Q: What does an ML model of the study of a defect (r2SCAN, against HSE06's band edges) give for Co incorporated on the Ti sublattice (CoTi) in O3 Pb1 Ti1 [I4/m, tetragonal] (remark: further charges may be stable)?
A: The defect formation energy for a midgap Fermi level, minimized over the allowed atomic chemical potentials is 0.61 eV.

Q: What does ML-hybrid DFT (HSE06) give for Fe2 Ni1 O6 Si1 [Pc, monoclinic]?
A: The predicted band gap is 3.13 eV.